Read every value below as a machine-learned estimate of what the stated method would give, not as a calculation or measurement. Some random noise has been added.

The relaxed interfacial work of separation that ML-predicted r2SCAN assigns to Sn(100) on CoSi2(111) with 4.9e14 F atoms per square centimetre where the two meet (remark: not checked against measurements) is about 0.5 J/m^2.
The capture energy (drop in energy on adding one neutral interstitial to the neutral cluster) obtained with ML-predicted HSE06 for the Co_i defect added to a single N3V defect in diamond-cubic Ge (Fd-3m) is 1.84 eV.
The ML-predicted r2SCAN result for the energy of segregation (dopant at the optimal interface site minus dopant in the semiconductor) of the Sn (white tin)/Si(111) heterointerface hosting an interstitial Hf atom (remark: an idealized interface) is -2.0 eV.
Result for Rh(001) on ThO2(111) with 5.5 Si atoms per square nanometre trapped beneath the film (remark: not checked against measurements), ML-predicted r2SCAN level, relaxed work of separation: about 1.0 J/m^2.
If you need the work of separation after relaxation for the Cu3Au(111)/SrO(001) junction incorporating Mn at a coverage of 0.80 ML (remark: this method failed a lab check: a work of adhesion's change between two substrates), ML-predicted r2SCAN+rVV10 gives 1.8 J/m^2.
What does ML-predicted r2SCAN give for the energy of segregation (dopant at the optimal interface site minus dopant in the semiconductor) of N substituting for Si at an interface site in the CaSi/SiGe(100) stack (remark: an idealized interface)? about -1.80 eV.
In the ML-predicted HSE06 description of As on O's site next to Si on Hf's site in HfO2 (Pca21), the binding energy (positive if they attract) (between neutral defects) is 1.69 eV.
The ML-predicted r2SCAN prediction for the interface segregation energy (referenced to the dopant inside the semiconductor, negative if the best interface site attracts it) of an interstitial Au atom at the interface of Os on Si(110) (remark: an idealized interface) is about -2.32 eV.
Using ML-predicted HSE06, we find that the pairing energy for neutral defects (> 0 is attractive) for interstitial N adjacent to substitutional Ni on the Cu site in cuprite (red copper oxide) is about 2.14 eV.
